Rough figures, taken from calculations and perturbed at random

We ran approximate HSE06 on a V_Ga-H_i pair in 3C-gallium(III) phosphide and found that its (−1/−2) level relative to the valence band maximum is 0.99 eV.

We ran approximate HSE06 on C on O's site next to interstitial F in monoclinic HfO2 [P21/c] (remark: C_O–F_i(+4) can rearrange into a lower defect; C_O–F_i(+3) can rearrange into a lower defect; C_O–F_i can rearrange into a lower defect) and found that its (+4/+3) level relative to the valence band maximum is 1.84 eV.

When La on Zr's site next to interstitial F in monoclinic ZrO2 [P21/c] is calculated with approximate HSE06 (remark: the host may rearrange around La_Zr–F_i(0)), the (0/−2) level relative to the valence band maximum is 2.09 eV.

We ran approximate HSE06 on a C_Si-K_i pair in alpha-quartz silicon dioxide and found that its (+2/+1) level relative to the valence band maximum is 0.77 eV.

When C on O's site in rutile SnO2 [P42/mnm] is calculated with approximate HSE06, the (+2/−1) level relative to the valence band maximum is 2.98 eV.

When a La_Hf-Sr_Hf pair in HZO [Pc] (ordered mixed crystal) is calculated with approximate HSE06 (remark: the host may rearrange around La_Hf–Sr_Hf(+1)), the (+1/0) level relative to the valence band maximum is 0.42 eV.

We ran approximate HSE06 on a F_O-Ga_Sn pair in tetragonal stannous oxide and found that its (+2/0) level relative to the valence band maximum is 0.56 eV.

When an O_N-V_N pair in wurtzite gallium(III) nitride is calculated with approximate HSE06, the (+1/0) level relative to the valence band maximum is 3.31 eV.

When Zr vacancy in ZrSiO4 [I41/amd] is calculated with approximate HSE06 (remark: the host may rearrange around v_Zr(+1); a lower state of v_Zr(+1) may be missing; the host may rearrange around v_Zr(0)), the (+1/0) level relative to the valence band maximum is 0.75 eV.

When a V_In-H_i pair in IGZO [P2/m] (ordered mixed crystal) is calculated with approximate HSE06 (remark: the host may rearrange around v_In–H_i(+1)), the (+1/−1) level relative to the valence band maximum is 1.24 eV.

We ran approximate HSE06 on Zr on La's site next to interstitial H in hexagonal La2O3 [P-3m1] and found that its (0/−2) level relative to the valence band maximum is 4.95 eV.

We ran approximate HSE06 on a vacancy of N next to a vacancy of Si in Si2N2O [Cmc21] (remark: v_N–v_Si(-2) can rearrange into a lower defect; v_N–v_Si(-3) can rearrange into a lower defect; v_N–v_Si(-3) may not be converged; v_N–v_Si can rearrange into a lower defect) and found that its (−2/−3) level relative to the valence band maximum is 3.53 eV.

We ran approximate HSE06 on O on C's site in 3C-SiC [F-43m] and found that its (+2/+1) level relative to the valence band maximum is 2.17 eV.

We ran approximate HSE06 on an Al_C-As_C pair in diamond (carbon) and found that its (+1/0) level relative to the valence band maximum is 1.38 eV.

When C on Si's site next to interstitial Fe in diamond cubic Si [Fd-3m] is calculated with approximate HSE06, the (+1/0) level relative to the valence band maximum is 1.02 eV.

When Al on Mg's site next to F on O's site in MgO [Fm-3m] is calculated with approximate HSE06, the (+2/0) level relative to the valence band maximum is 5.86 eV.

We ran approximate HSE06 on a C_N-Si_B pair in zinc-blende boron nitride and found that its (+1/0) level relative to the valence band maximum is 0.16 eV.

When a V_O-V_O pair in wurtzite beryllia [P6_3mc] is calculated with approximate HSE06 (remark: v_O–v_O(+4) may not be converged), the (+4/+2) level relative to the valence band maximum is 2.84 eV.

When O on S's site next to a vacancy of Mo in 2H-MoS2 [P63/mmc] is calculated with approximate HSE06 (remark: O_S–v_Mo(-3) may not be converged; at or just beyond a band edge in HSE06), the (−2/−3) level relative to the valence band maximum is 1.6 eV.

We ran approximate HSE06 on a Ge_Al-Ti_Al pair in alpha-aluminum oxide (remark: some electrons of Ge_Al–Ti_Al(-3) may be the host's own) and found that its (−3/−4) level relative to the valence band maximum is 7.79 eV.

We ran approximate HSE06 on a S_O-V_O pair in wurtzite zinc(II) oxide [P6_3mc] and found that its (+2/0) level relative to the valence band maximum is 1.74 eV.

We ran approximate HSE06 on interstitial F next to interstitial H in CaF2 [Fm-3m] and found that its (+1/0) level relative to the valence band maximum is 0.66 eV.

When a F_O-V_O pair in bixbyite indium(III) oxide is calculated with approximate HSE06, the (+2/+1) level relative to the valence band maximum is 1.97 eV.

When a B_Si-V_O pair in hafnium orthosilicate [I4_1/amd] is calculated with approximate HSE06, the (+2/+1) level relative to the valence band maximum is 0.44 eV.

We ran approximate HSE06 on a V_O-V_O pair in α-quartz germania [P3_121] and found that its (0/−1) level relative to the valence band maximum is 5.33 eV.

When a B_Al-Ge_Al pair in wurtzite aluminum nitride [P6_3mc] is calculated with approximate HSE06, the (+1/−1) level relative to the valence band maximum is 4.71 eV.

We ran approximate HSE06 on a S_O-Ga_i pair in beta-gallium(III) oxide (remark: S_O–Ga_i(+3) may not be converged) and found that its (+3/+1) level relative to the valence band maximum is 3.86 eV.

We ran approximate HSE06 on O on N's site next to a vacancy of Si in beta-Si3N4 [P63/m] (remark: the host may rearrange around O_N–v_Si(-1); O_N–v_Si can rearrange into a lower defect) and found that its (−1/−3) level relative to the valence band maximum is 2.53 eV.

We ran approximate HSE06 on a Ca_Y-N_O pair in cubic yttria [Ia-3] and found that its (+3/+2) level relative to the valence band maximum is 0.82 eV.

We ran approximate HSE06 on V_In in zinc-blende indium(III) phosphide [F-43m] (remark: v_In can rearrange into a lower defect) and found that its (−1/−2) level relative to the valence band maximum is 0.24 eV.